All results below come from a machine-learned surrogate that estimates what the named method would give; none is a calculation or measurement. Some random noise has been added.

Density functional theory with ML-predicted HSE06 puts the binding energy for neutral pair from neutral constituents (positive = bound) for the gold-arsenic pair (Au_{i}–As_{C}) in cubic diamond (carbon) at about 2.4 eV.
In the case of Ga-site La adjacent to As-site Se in gallium(III) arsenide, the binding energy for neutral pair from neutral constituents (isolated defects minus complex) from ML-predicted HSE06 is 1.2 eV.
If ML-predicted HSE06 is used for a nearest-neighbor Nbᵢ–C(O) pair in rutile tin dioxide (P4₂/mnm), the resulting E_bind (energy released on pairing) for neutral pair from neutral constituents is 4.1 eV.
In this work, the E_bind (neutral pair from neutral constituents, > 0 is attractive) for a substitutional P impurity at the As site next to a substitutional Ti impurity at the Al site in zincblende AlAs at the ML-predicted HSE06 level is about 0.7 eV.
When Mg on Si's site next to P on O's site in α-quartz SiO2 (P3221) is treated with ML-predicted HSE06, the Eb (neutral pair from neutral constituents, > 0 is attractive) is 5.2 eV.
Our ML-predicted HSE06 estimate of the E_b (neutral defects, positive = bound) for the hafnium-arsenic pair (Hf_{Zr}–As_{O}) in zircon (ZrSiO4) is -0.4 eV.
